the Fe1 Hf3 Ru2(113) surface (#123) was studied in ML-r²SCAN, where its work function equals 3.84 eV. Within ML-r2SCAN+rVV10, Bi1 Mo2 O10 (#8) is found to have a shear modulus of 17.5 GPa.